{"formula": "triclinic Tb2H6C5N4Cl4", "sg": "P-1", "case": "(-321) surface, from the bulk band edges", "xc": "ML-r2SCAN+rVV10", "remark": "4f levels left out", "VBM depth below vacuum [eV]": 7.52}
{"formula": "RuW in contact with Al2O3, interfacial oxygen 4.5 nm⁻²", "xc": "ML-DFT-r2SCAN", "remark": "a learned potential made the glass; this method failed a lab check", "effective work function (EWF) [eV]": 4.80}
{"formula": "junction between Al0.875Ga0.125As0.625Sb0.375 and Ga0.6875In0.3125As, pseudomorphic on Al0.6875Ga0.3125As(001)", "xc": "ML-HSE06 + spin-orbit coupling", "remark": "this method failed a lab check", "E_c(second layer) - E_c(first layer) [eV]": -0.42}
{"formula": "LaAs2", "sg": "P21/c", "case": "C on As's site", "xc": "ML-DFT-HSE06", "remark": "further charges may be stable", "(−1/0) CTL above the VBM [eV]": 0.18}
{"formula": "tetragonal MoNiPdPt", "sg": "P4mm", "case": "(101) surface", "xc": "ML-DFT-r2SCAN", "E_vac − E_F [eV]": 4.80}
{"formula": "ScRh/InAlAs2(001) Schottky contact", "xc": "ML-DFT-r2SCAN", "energy per unit interface area [J/m2]": 0.46}
{"formula": "WN", "sg": "Pm-3m", "case": "neutral N vacancy, N-rich", "xc": "ML-DFT-r2SCAN", "formation energy [eV]": 2.85}
{"formula": "hexagonal NbN(10-11) deposited on α-B6O(01-12)", "xc": "ML-r2SCAN+rVV10 with HSE06 band edges", "remark": "this method failed a lab check", "electron Schottky barrier [eV]": 1.03}
{"formula": "melt-quenched amorphous Ga-Na-Zr-O (cation ratio Ga:Na:Zr = 45:33:22)", "xc": "ML-r2SCAN+rVV10", "remark": "a learned potential made the glass", "density ρ [g/cc]": 4.40}
{"formula": "LaGaTe2", "sg": "R3m", "xc": "ML-DFT-r2SCAN", "predicted electronic band gap [eV]": 0.77}
{"formula": "junction between In0.75Al0.1875Ga0.0625As0.75Sb0.25 and Ga0.875In0.125Sb, pseudomorphic on In0.125Al0.875Sb(001)", "xc": "ML-HSE06 + spin-orbit coupling", "remark": "this method failed a lab check", "E_c(second layer) - E_c(first layer) [eV]": 0.45}
{"formula": "melt-quenched amorphous indium-gallium-germanium-tellurium (32 at.% In, 15 at.% Ga, 15 at.% Ge and 38 at.% Te)", "xc": "ML-r2SCAN+rVV10", "remark": "a learned potential made the glass", "density ρ [g/cc]": 5.85}
{"formula": "melt-quenched amorphous Si35.1Al1.5O45.7N17.8", "xc": "ML-r2SCAN+rVV10", "remark": "a learned potential made the glass", "E [GPa]": 115}
{"formula": "MgMoO4", "sg": "Cmcm", "xc": "ML-DFT-r2SCAN", "static k value": 6.8}
{"formula": "MgIn2Se4", "sg": "Imma", "xc": "ML-r2SCAN+rVV10", "bulk modulus [GPa]": 59}
{"formula": "orthorhombic Mg2O6TeZn", "sg": "Pna21", "xc": "ML-DFT-r2SCAN", "high-frequency dielectric constant ε_∞": 3.45}